Machine-learning estimates, not calculations

When a MgAu (110) (Pm$\bar{3}$m)/calcium (100) (Fm$\bar{3}$m) stack is calculated with ML-predicted r2SCAN+rVV10, the work per unit area to separate the interface into two free surfaces is 1.65 J m-2. When a tungsten monoboride (001) (I4$_1$/amd)/Nb$_3$Al$_2$C (100) (P4$_1$32) stack is calculated with ML-predicted r2SCAN+rVV10, the work per unit area to separate the interface into two free surfaces is 4.16 J m-2.